Compound & Theory & Remark & Electron barrier from the first layer into the second [eV] \\
\hline
Zn$_{0.625}$Cd$_{0.25}$Mg$_{0.125}$S$_{0.125}$Se$_{0.8125}$Te$_{0.0625}$/AlAs$_{0.4375}$P$_{0.5625}$ interface grown on In$_{0.25}$Al$_{0.75}$As(001) & ML-HSE06 + spin-orbit coupling & this method failed a lab check & 0.06 \\